ML estimates for known or invented materials

Ga₂IrPt (Pmmm, #47) by ML-r²SCAN → visible transmittance T_vis at a film thickness of 10 nm 28.7 %
Y₅NbRu₆ (Immm, #71) by ML-r²SCAN → visible transmittance T_vis at a film thickness of 10 nm 28.3 %
Fe₂RhGa₈ (P4/mmm, #123) by ML-r²SCAN → visible transmittance T_vis at a film thickness of 10 nm 19.4 %
Sc₂RhAu₆ (C2/m, #12) by ML-r²SCAN → visible transmittance T_vis at a film thickness of 10 nm 22.2 %
LuIn₁₅Bi₇ (P3̄m1, #164) by ML-r2SCAN+rVV10 → visible transmittance T_vis at a film thickness of 10 nm 13.5 %
Y₄GeAsSe₂ (Pmmm, #47) by ML-r2SCAN+rVV10 → visible transmittance T_vis at a film thickness of 10 nm 47.2 %
BaAg₇Au₅ (Imm2, #44) by ML-r²SCAN → visible transmittance T_vis at a film thickness of 10 nm 43.6 %
Ti3V3Cu2Ir2Pd2 (P-1) by ML-r²SCAN → visible transmittance T_vis at a film thickness of 10 nm 16.5 %
Ho₈PtCu₈Pb₇ (Fmm2, #42) by ML-r²SCAN → visible transmittance T_vis at a film thickness of 10 nm 20.9 %
Ni₅Rh₂Cu₂ (C2/m, #12) by ML-r²SCAN → visible transmittance T_vis at a film thickness of 10 nm 18.6 %
HfGa₂ (Pnma, #62) by ML-r²SCAN → visible transmittance T_vis at a film thickness of 10 nm 18.2 %
ScMn2Co6Sb3 (I4/mmm) by ML-r²SCAN → visible transmittance T_vis at a film thickness of 10 nm 22.1 %
CaPr3Ga3Si2Pd8 (P3m1) by ML-r²SCAN → visible transmittance T_vis at a film thickness of 10 nm 38.5 %
Ba₂Sc₂Sb₂P (I4/mmm, #139) by ML-r2SCAN+rVV10 → visible transmittance T_vis at a film thickness of 10 nm 36.3 %
Ba₇Sc₂₈Ag₇Sn₂Pd₁₉ (R3̄m, #166) by ML-r²SCAN → visible transmittance T_vis at a film thickness of 10 nm 38.9 %
LuIrMg (P6̄2m, #189) by ML-r²SCAN → visible transmittance T_vis at a film thickness of 10 nm 21.1 %